Values estimated by a neural network for known or invented materials (not first-principles results).

compound  space group  system  functional  remark  result
non-crystalline La2O3-Bi2O3-GeO2 (29.1 mol% GeO2 and 22.2 mol% Bi2O3, balance La2O3)  -  -  ML-r²SCAN+rVV10  a learned potential made the glass  E 63 GPa
Pb2Ta2S7  Ima2  -  ML-r²SCAN, quasi-harmonic to first order  -  mean linear thermal expansion coefficient at 300 K from r2SCAN 12.7 ppm/K
WHf  Fd-3m  -  ML-MS2  -  estimated VBM–CBM gap 0.00 eV
barite-type KClO4  -  -  ML-DFT-r2SCAN  -  high-frequency dielectric constant ε_∞ (r2SCAN) 2.18
Sr2UMoO6  P2_1/c  -  ML-r²SCAN+U  -  estimated VBM–CBM gap 1.87 eV
Ho2Cu2Ir3  R-3m  -  ML-DFT-r2SCAN  -  enthalpy of formation -0.57 eV atom⁻¹
(103)-oriented Au2MgO2 surface  I-42d  -  ML-DFT-r2SCAN  -  ionization energy 5.44 eV
Cu5Si5Se9S6  P21/m  -  ML-DFT-r2SCAN  -  estimated VBM–CBM gap 0.00 eV
single-layer MoSi2N4 contacted by PtTe  -  -  ML-r²SCAN+rVV10 with HSE06 band edges  this method failed a lab check  Schottky barrier Φ_n 1.08 eV
Hf2Ti2N3  C2/m  -  ML-r²SCAN, quasi-harmonic to first order  -  mean linear thermal expansion coefficient at 300 K from r2SCAN 6.2 ppm/K
ordered KSb0.5As0.5  P2_1/c  -  ML-r²SCAN+rVV10  -  hole effective mass m_p* 1.67 m_0
RaScSe2F  P4/mmm  at 300 K  ML-DFT-r2SCAN  -  κ_lat without phonon-isotope scattering 4.0 W/mK
(11-20)-oriented CsAgSe surface  P6_3/mmc  -  ML-r²SCAN+rVV10  -  specific surface energy 0.40 J/m²
β-Al0.25In0.5Ga1.25O3/β-(AlxGa1−x)2O3 (x = 0.375) heterojunction grown on β-Sc2O3(−201)  -  -  an ML model of a dielectric-dependent hybrid + SOC  this method failed a lab check  VBM of the first layer relative to the second layer 0.40 eV
C in Ir at 500 K  -  -  ML-DFT-r2SCAN  -  grain boundary segregation free energy -1.23 eV
Nb2Cr4C3  P4/mmm  -  ML-DFT-r2SCAN  -  plasma frequency ω_p 2.46 eV
Na2YPaTe4  P2/m  -  ML-DFT-HSE06  -  estimated VBM–CBM gap 0.00 eV
(122)-oriented Hf4Ni3Pd surface  Pmm2  -  ML-DFT-r2SCAN  -  WF 4.03 eV
C14H16O4S  P-1  -  ML-r²SCAN+rVV10  -  hole effective mass m_p* 10.6 m_0
non-crystalline La2O3-SiO2-Y2O3 (43.5 mol% La2O3 and 9.2 mol% Y2O3, balance SiO2)  -  -  an ML model of a learned potential  -  density ρ 5.16 g/cm³
amorphous Si89Ti11 oxide  -  -  ML-r²SCAN+rVV10  a learned potential made the glass  E 64 GPa
CrCoH4Br3N2  P-1  -  ML-DFT-r2SCAN  without LO-TO splitting  top zone-centre optical mode 3514 1/cm
C14H19IN2  P-1  V on H's site  ML-r²SCAN with HSE06 band edges  further charges may be stable  (+1/0) charge transition level above the VBM 1.91 eV
SrSn(BO3)2  R-3  Li_Sr, growth conditions giving the lowest defect formation energy  ML-r²SCAN with HSE06 band edges  further charges may be stable  formation energy (E_F = E_g/2) 1.04 eV
Dy4IrAu  P4/mmm  -  ML-DFT-r2SCAN  -  plasma frequency ω_p 3.29 eV
GaAs/GaAs1−xPx (x = 0.1875) heterojunction grown on GaAs0.25P0.75(001)  -  -  ML-HSE06 + SOC  this method failed a lab check  CBM of the second layer relative to the first layer 0.09 eV
cubic TaN (100) on a tetragonal CuInSe2 (101) substrate  -  -  ML-r²SCAN+rVV10  this method failed a lab check  work of separation 1.25 J/m²
CH4  I-42m  V_C  ML-DFT-r2SCAN  further charges may be stable  (0/−1) charge transition level above the VBM 5.71 eV
(121)-oriented CoSi surface  Pnma  -  ML-DFT-r2SCAN  -  E_ads(O) from r2SCAN -0.53 eV
BiZrO3F  P-1  F vacancy  ML-r²SCAN with HSE06 band edges  further charges may be stable  (0/−1) charge transition level above the VBM 4.02 eV
Ni3Si on a GaP (110) substrate  -  -  ML-DFT-r2SCAN  -  energy per unit interface area 1.09 J/m²
CaZnSnAs2  Cmc2_1  -  ML-DFT-r2SCAN  -  enthalpy of formation -0.65 eV atom⁻¹